# Neural-network predictions for materials that may not exist (not calculations)

crystal; symmetry; system; functional; remark; result
YSi2(103) [I4_1/amd] on a Sc2Si2O7(010) [C2/m] substrate; -; -; ML-r²SCAN+rVV10 with HSE06 band edges; this method failed a lab check; φ_Bn 2.1 eV
(210)-oriented HfIrSi surface; Pnma; -; ML-RPBE; -; RPBE ΔE_ads(*H) -0.5 eV
Mn4AlZn3B16; R3m; -; ML-r2SCAN; -; shear modulus 129 GPa
(310)-oriented PbGeO3 surface; Cmc2_1; -; ML-r2SCAN; -; surface energy γ 0.6 J m⁻²
La3CuSiSe7; P63; Bi on Si's site, in the growth that favours it most; ML-r²SCAN+rVV10 with HSE06 band edges; further charges may be stable; energy of defect formation with the Fermi level at the gap centre 1.0 eV
TiMoCo2In2; I-42d; -; ML-r²SCAN+rVV10; -; B_0 154 GPa
ErCuSe2; Pnma; H in an interstitial position, in the growth regime where the defect forms most readily; ML-r²SCAN with HSE06 band edges; further charges may be stable; energy of defect formation with the Fermi level at the gap centre 1.8 eV
HfTi2O6; P-31m; -; ML-HSE06; -; predicted E_gap 4.2 eV
film of PdSb2 on Si(110); -; -; ML-r²SCAN with HSE06 band edges; this method failed a lab check; φ_Bn 0.7 eV
(100)-oriented CaO3 surface; P-42_1m; -; ML-r²SCAN+rVV10; -; ionization potential (IP) 5.3 eV
Ta3N5(110) [Cmcm] covered by MnTiO3(01-12) [R-3]; -; -; ML-r²SCAN+rVV10; this method failed a lab check; work of separation per unit area 1.7 J m⁻²
YCo4Bi3Rh3; Ia-3; -; ML-r²SCAN+rVV10; -; predicted E_gap 0.0 eV
amorphous Al2O3 with a crystalline NbRuC2 overlayer; -; -; ML-r2SCAN; "a learned potential made the glass; this method failed a lab check"; metal gate effective work function 4.3 eV
amorphous SiO2/HfO2 with a mixed-oxide dipole layer (75% Gd, 25% Yb); -; -; ML-r2SCAN; "a learned potential made the glass; this method failed a lab check; the HfO2 is largely crystalline"; V_th shift -0.42 V
amorphous GeAsSeS (atomic ratio Ge:As:Se:S = 22:17:54:7); -; -; an ML model of a learned potential; -; ρ_mass 4.0 g/cm3
Hf2CuN; Cmcm; -; ML-PBEsol; -; electrical resistivity at 300 K 42 μΩ-cm
Zn4Be3Si3S13; P-43n; (110) surface; ML-r2SCAN; -; ionization potential (IP) 6.4 eV
AgAlSiS4; P4122; (110) surface; ML-r²SCAN+rVV10; -; ionization potential (IP) 5.9 eV
amorphous Ta17.1B9.4Sr8.4O65.2; -; -; ML-r²SCAN+rVV10; a learned potential made the glass; mass density ρ_m 5.9 g/cm3
ML SnSe in contact with As(01-12); -; -; ML-r²SCAN+rVV10 with HSE06 band edges; this method failed a lab check; φ_Bn 1.0 eV
amorphous Al2O3 with a crystalline Nb3Ti overlayer, with 4.5 O/nm² at the interface; -; -; ML-r2SCAN; "a learned potential made the glass; this method failed a lab check"; metal gate effective work function 4.0 eV
Pbca HfO2(010) on I4/mmm Ca4Bi2O(001); -; -; ML-r²SCAN+rVV10 with HSE06 band edges; -; barrier height for holes going from HfO2 to Ca4Bi2O -4.8 eV
BaBiO3; R-3; Br dopant on an O site, in the growth regime where the defect forms most readily; ML-r²SCAN with HSE06 band edges; further charges may be stable; energy of defect formation with the Fermi level at the gap centre 2.8 eV
film of Tl on AlGaN2(10-10); -; -; ML-r²SCAN with HSE06 band edges; this method failed a lab check; φ_Bn 1.9 eV